# Surrogate-model predictions (not simulated directly)

ML-r²SCAN+D3 run on amorphous Te₀.₄₅As₀.₃₇S₀.₁₈ (remark: a learned potential made the glass) finished: predicted Eg (without band tails) = 1.16 eV
ML-HSE run on Pb2MnWO6 (C2/m), (31-1) surface, from the bulk band edges finished: ionisation energy = 5.82 eV
an ML model of a dielectric-dependent hybrid with spin–orbit coupling run on SrTiO₃/CaSn₀.₇₅Hf₀.₂₅O₃ interface on LSAT(001) (remark: this method failed a lab check) finished: valence band offset of SrTiO₃ with respect to CaHf₀.₂₅Sn₀.₇₅O₃ = 0.98 eV
ML-r²SCAN+U+rVV10 and HSE06 run on SrO2F4 (C2/m) finished: electronic dielectric constant = 2.64
ML-r²SCAN run on (001)-oriented MoFe₂B surface (Pnma, no. 62) finished: work function Φ = 4.42 eV
an ML model of a learned potential run on amorphous In65Te27Ti8 oxide finished: dens. = 4.96 g/cc
ML-r²SCAN+rVV10 run on In(101) on OsO2(110) (rutile structure) (remark: this method failed a lab check) finished: interfacial work of separation = 1.97 J/m^2
ML-r²SCAN on a learned potential's paths run on ZrGa (I41/amd), Ga migration by the vacancy mechanism, path: the easiest finished: E_mig = 0.87 eV
ML-r²SCAN run on Mn (I-43m), dilute Si solute finished: enthalpy of solution from the pure element = -0.95 eV
ML-r²SCAN run on Sr₃HfSb₄AsRu (F4̄3m, no. 216) finished: ΔEf = -0.76 eV atom⁻¹
ML-r²SCAN+rVV10 run on Bi (R3̄m, no. 166), isolated Nb solute atom finished: enthalpy of solution from the pure element = 2.59 eV
ML-r²SCAN run on Fe₃Co₆Pd₁₆Ru (Pmm2, no. 25) finished: predicted VBM–CBM gap = 0.00 eV